- InLu2Se4 (space group P-3m1): ML-r2SCAN+rVV10 mean lattice thermal conductivity with one isotope of each element at 300 K by the Boltzmann equation in r2SCAN 3.1 W/(m K)
- Pb2O3(100) (P2_1/c) with a HfO2(110) (Fm-3m) overlayer: ML-r2SCAN+rVV10 (remark: this method failed a lab check) work of separation 1.3 J/m²